Estimates, from a fitted model

Columns: ML-estimated c lattice parameter [Å]; ML-estimated bulk modulus [GPa]; ML-estimated Debye temperature [kelvin]
P-3m1 Nb0.12Ti0.88S2, 7.4 47.4 330
P4/nmm Ba2VFePO3, 13.7 83 340
P-3m1 Rb3GdP2O8, 8.5 53 330
P63 La3BTeO9, 6.6 109 370
P63/mmc LaSm4, 16.8 35.4 160
P4/nmm EuIrPO, 10.4 101 250
P-4m2 CuIn2.75Al0.25As2Te2, 11.7 51 220
P63/mmc Pt0.59Re0.41, 9.2 326 370
P63 Ba3Sb2S4O3, 9.3 36.4 220
P63mc Ba4Nd4Zn3PdO15, 6.3 121 360
I4/mmm Rh2CoCd, 6.6 174 280
I41/amd Fe0.74Ni0.26V2S4, 9.9 92 370
P4/nmm TbFe0.8Ni0.2AsO, 10.1 104 310
I4/mmm Ba2Mn0.95C0.05Ag1.854Se2O2, 18.8 60 210
P4/nmm PrTiF, 8.5 73 290
P-62m YbRuAu, 5.00 136 190